# Values estimated by a neural network for known or invented materials

Calculations on the AlGaAs2(001)–CoSi2 interface with ML-DFT-r2SCAN yield an interface energy per unit area of 1.61 J m-2.
Calculations on the AlSb(001)–HfW2 interface with ML-DFT-r2SCAN yield an interface energy per unit area of 0.94 J m-2.
Calculations on Er on GaN(000-1) with ML-DFT-r2SCAN yield an interface energy per unit area of -3.20 J m-2.
Calculations on the InAlP2(110)–Hf2Ga3 interface with ML-DFT-r2SCAN yield an interface energy per unit area of 0.64 J m-2.
With ML-DFT-r2SCAN, we obtain for the InP(110)–CrP2 interface an interface energy per unit area of 1.34 J m-2.
Calculations on BeCu on Ge(001) with ML-DFT-r2SCAN yield an interface energy per unit area of 1.27 J m-2.
With ML-DFT-r2SCAN, we obtain for the Si(110)–ZrRuSi interface an interface energy per unit area of 1.01 J m-2.
Calculations on the ZnTe(001)–AuPb2 interface with ML-DFT-r2SCAN yield an interface energy per unit area of 0.40 J m-2.
Calculations on the Ga2AsP(110)–Ti5Si3 interface with ML-DFT-r2SCAN yield an interface energy per unit area of 0.58 J m-2.
With ML-DFT-r2SCAN, we obtain for the 3C-SiC(110)–Pt2Ge interface an interface energy per unit area of 0.94 J m-2.
Calculations on the Cd2SeTe(110)–Mo interface with ML-DFT-r2SCAN yield an interface energy per unit area of 1.44 J m-2.
With ML-DFT-r2SCAN, we obtain for the GaN(10-10)–YNi3 interface an interface energy per unit area of 0.67 J m-2.
Calculations on the AlGaAs2(001)–CuSe2 interface with ML-DFT-r2SCAN yield an interface energy per unit area of 0.04 J m-2.
Calculations on the CdS(0001)–HfNi2Ga interface with ML-DFT-r2SCAN yield an interface energy per unit area of -0.45 J m-2.
Calculations on the GaN(10-10)–TaNi2Ga interface with ML-DFT-r2SCAN yield an interface energy per unit area of 1.41 J m-2.
With ML-DFT-r2SCAN, we obtain for the H-terminated diamond(001)–LaB6 interface an interface energy per unit area of 2.12 J m-2.
With ML-DFT-r2SCAN, we obtain for the diamond(111)–Hf5Si3 interface an interface energy per unit area of 3.15 J m-2.
With ML-DFT-r2SCAN, we obtain for the 4H-SiC(0001)–La3Se4 interface an interface energy per unit area of 2.13 J m-2.
With ML-DFT-r2SCAN, we obtain for the ZnO(10-10)–ScIr interface an interface energy per unit area of -1.84 J m-2.
Calculations on the Si(001)–ErAu2 interface, with As segregation with ML-DFT-r2SCAN yield an interface energy per unit area of 0.67 J m-2.
With ML-DFT-r2SCAN, we obtain for the ZnO(10-10)–HfRh3 interface an interface energy per unit area of 0.18 J m-2.
With ML-DFT-r2SCAN, we obtain for the α-Ga2O3(0001)–Zr3Au interface an interface energy per unit area of -4.53 J m-2.
Calculations on the CdTe(110)–ScRu interface with ML-DFT-r2SCAN yield an interface energy per unit area of -0.29 J m-2.
With ML-DFT-r2SCAN, we obtain for the diamond(110)–TaGe2 interface an interface energy per unit area of 4.01 J m-2.